These calculated values have been blurred a little, so none is exact

{"compound": "Al2O3", "space_group": "R-3c", "system": "interstitially diffusing In [+3], corundum", "method": "approximate r2SCAN", "activation energy for migration (in all three dimensions) [eV]": 3.27}
{"compound": "HfO2", "space_group": "Pca21", "system": "magnesium replacing a hafnium atom", "method": "approximate HSE06", "remark": "the host may rearrange around Mg_Hf(+1); the host may rearrange around Mg_Hf(0)", "ε(+1/0) − E_V [eV]": 0.36}
{"compound": "HfSiO4", "space_group": "I41/amd", "system": "interstitial ruthenium diffusion, zircon-type, charge +2", "method": "approximate HSE06", "remark": "At the highest saddle the closed shell isn't the lowest electronic state; If the spin changes on the way, to 2 unpaired electrons, the barrier in r2SCAN could be as low as 1.84 eV; If the spin changes on the way, to 2 unpaired electrons, the barrier in HSE06 could be as low as 1.96 eV", "diffusion barrier (along [0 0 1]) [eV]": 1.83}
{"compound": "wurtzite GaN", "space_group": "P63mc", "system": "single In atom replacing Ga paired with C substituting for N at nearest-neighbour distance", "method": "approximate HSE06", "binding energy of the pair in charge state -1 [eV]": -0.59}
{"compound": "monoclinic Ga2O3", "system": "Hf_Ga substitutional defect directly beside Ti on the Ga sublattice", "method": "approximate HSE06", "reaction energy gain for Hf_Ga(+1) + Ti_Ga(0) → Hf_Ga–Ti_Ga(+1) [eV]": 0.4}
{"compound": "bixbyite In2O3", "system": "nearest-neighbor pair of interstitial fluorine and tin substituting for indium", "method": "approximate HSE06", "remark": "F_i can rearrange into a lower defect", "binding energy for all-neutral constituents [eV]": 1.96}
{"compound": "diamond cubic Si", "space_group": "Fd-3m", "system": "zinc atom occupying a silicon site beside zinc on the silicon site", "method": "approximate HSE06", "binding energy, neutral complex from neutral partners [eV]": 1.79}
{"compound": "4H-SiC", "system": "As-on-Si substitution adjacent to the Ge-on-Si substitution", "method": "approximate HSE06", "binding energy for As_Si(+1) + Ge_Si(0) → As_Si–Ge_Si(+1) [eV]": 0.4}
{"compound": "zinc-blende GaAs", "system": "complex of sulfur replacing an arsenic atom and selenium replacing an arsenic atom", "method": "approximate HSE06", "remark": "the host may rearrange around S_As–Se_As(0)", "transition level below conduction band (+2/0) [eV]": -0.51}
{"compound": "Ge", "system": "N_Ge–V_Ge pair [-2], diamond-cubic, unpaired electrons: 1", "method": "approximate HSE06", "remark": "The search reached its limit of time before it had tried every likely hop, so a lower path is likelier than usual; r2SCAN's barrier changed by +0.30 eV from the smaller supercell to the larger, so it may not be converged in the cell's size; At the lowest form or the saddle a carrier is only weakly bound, and spreads over much of the supercell", "migration energy (in all three dimensions) [eV]": 2.69}
{"compound": "monoclinic ZrO2", "system": "Ca on Zr's site next to interstitial H", "method": "approximate HSE06", "complex binding energy for total charge -1 [eV]": 0.75}
{"compound": "HfZrO4", "space_group": "Pc", "system": "substitutional F on the O site directly beside one Ga atom in place of a host Hf atom, an ordered alloy", "method": "approximate HSE06", "remark": "the host may rearrange around F_O–Ga_Hf(-2)", "energy of the 0/-2 transition above the valence band top [eV]": 4.79}
{"compound": "cubic Sc2O3", "space_group": "Ia-3", "system": "first-neighbour pair formed by the N-on-O substitution and substitutional Mg on the Sc site", "method": "approximate HSE06", "fixed-charge binding energy (q = +3) [eV]": 1.37}